Approximate values from a learned model (not simulated directly).

With ML-r²SCAN+rVV10, we obtain for Cd3Te4Zn (I-42m) a Tr(κ_L)/3 of the isotopically pure material at 300 K (BTE, r2SCAN functional) of 4.3 W m-1 K-1.

With ML-r²SCAN with HSE06 band edges, we obtain for Ag on P's site in ZnP8Se3 (P-3c1) (in the growth that favours it most) (remark: further charges may be stable) a midgap formation energy of 1.51 eV.

With ML-r²SCAN, we obtain for a boron trisulfide(0 1 0) slab (Imm2) an ionisation energy of 5.97 eV.

With ML-r²SCAN+rVV10 with HSE06 band edges, we obtain for monolayer InSe on AuAl2(111) (remark: this method failed a lab check) an n-type Schottky barrier of 0.19 eV.